Ba$_3$BiCu$_3$H$_6$Mo$_2$O$_{18}$ (space group P2, #3) by ML-r2SCAN+rVV10 and HSE06 → highest polar longitudinal frequency 3574 cm-1
K$_5$Mo$_4$O$_{16}$Yb (space group C2/c, #15) by ML-r2SCAN → highest polar longitudinal frequency 970 cm-1
Ag$_2$F$_6$Sn (space group P2$_1$/c, #14) by ML-r2SCAN → highest polar longitudinal frequency 575 cm-1
Ag$_2$As$_2$O$_7$ (space group C2/c, #15) by ML-r2SCAN and HSE06 → highest polar longitudinal frequency 926 cm-1
Gd$_2$Ge$_4$O$_{11}$ (space group C2/c, #15) by ML-r2SCAN and HSE06 → highest polar longitudinal frequency 921 cm-1
AgBeGaSe3 (space group P2) by ML-r2SCAN and r2SCAN+rVV10 → highest polar longitudinal frequency 524 cm-1
Ca$_2$MgO$_{18}$V$_6$ (space group C2/m, #12) by ML-r2SCAN → highest polar longitudinal frequency 1053 cm-1
PbCu(TeO4)(OH)2 (space group P21/m) by ML-r2SCAN+rVV10 and HSE06 → highest polar longitudinal frequency 3743 cm-1